Estimated by a model fitted to DFT

Crystal  Symmetry  Case  Functional  Remark  Result
zircon-type HfSiO4  -  1NN complex of one La atom in place of a host Hf atom with Sb substituting for Hf  ML-HSE06  -  binding energy for E_F pinned at mid-gap 0.38 eV
orthorhombic Si2N2O  -  one Be atom in an interstitial position directly beside K substituting for Si  ML-HSE06  -  stabilization energy of the pair in K_Si(-3) + Be_i(+2) → K_Si–Be_i(-1) 4.37 eV
polar orthorhombic HfO2  -  nearest-neighbour configuration of one C atom in place of a host Hf atom and W at a site normally held by Hf  ML-predicted HSE06  shallow levels aren't counted  CBM-referenced depth of ε(-1/-2) 1.81 eV
4H-SiC  P63mc  Cr_Si substitutional defect and interstitial O side by side  estimated HSE06  -  defect-pair binding energy for Cr_Si(+1) + O_i(+1) → Cr_Si–O_i(+2) 0.79 eV
zinc-blende AlAs  -  Ga_As with a neighbouring V_As in the -1 charge state  ML-predicted r2SCAN  -  migration enthalpy 2.58 eV
h-BN  P63/mmc  Mg substituting for B immediately neighbouring an interstitial Li atom  ML-predicted HSE06  -  binding energy for all-neutral constituents 5.51 eV
cuprite Cu2O  -  1NN complex of an interstitial H atom with Al at a site normally held by Cu  surrogate HSE06  -  pair binding energy for a Fermi level at the valence band's top -0.8 eV
bixbyite In2O3  Ia-3  P_O-Ni_i pair  estimated HSE06  -  binding energy (positive if they attract) (P_O(+5) + Ni_i(+2) → P_O–Ni_i(+7)) -2.54 eV
wurtzite AlN  P63mc  single C interstitial and substitutional Na on the Al site on neighbouring sites  estimated HSE06  -  complex binding energy, Na_Al(-1) + C_i(+1) → Na_Al–C_i(0) 3.07 eV
bulk 2H-WS2  -  As replacing a S atom next to a Fe atom at an interstitial site  estimated HSE06  shallow levels aren't counted  +1/0 level, VBM-referenced 0.9 eV
InGaZnO4  P2/m  nearest-neighbor pair of Y substituting for In and an Al_In substitution, an ordered alloy  ML-estimated HSE06  -  binding energy associated with Al_In(0) + Y_In(0) → Al_In–Y_In(0) 0.09 eV
bixbyite Sc2O3  -  La in place of one Sc atom next to Y replacing a Sc atom  ML-estimated HSE06  shallow levels aren't counted  0/-2 thermodynamic level (from VBM) 5.57 eV
monoclinic ZrO2  -  Mn occupying one Zr site in the first coordination shell of N at an interstitial site  ML-HSE06  -  fixed-charge binding energy (q = -1) 0.92 eV
wurtzite GaN  -  nearest-neighbor pair of Se substituting for N and an In_Ga substitution  ML-estimated HSE06  -  fixed-charge binding energy for In_Ga(0) + Se_N(+1) → In_Ga–Se_N(+1) -0.19 eV
cubic diamond (C)  -  nearest-neighbour configuration of one N atom in an interstitial position and P substituting for C  ML-predicted HSE06  shallow levels aren't counted  +2/+1 level, VBM-referenced 0.3 eV
diamond cubic Si  Fd-3m  Ge_Si-Cl_i complex  ML-HSE06  -  binding energy with pair and constituents neutral -0.05 eV